Ag$_{2}$Rh$_{3}$N$_{2}$ (space group C2/m) | ML-DFT-r2SCAN | plasma energy: 3.54 eV
Sr2WO5 (space group I4cm), (110) surface | ML-DFT-r2SCAN | surface energy γ: 0.67 J/m2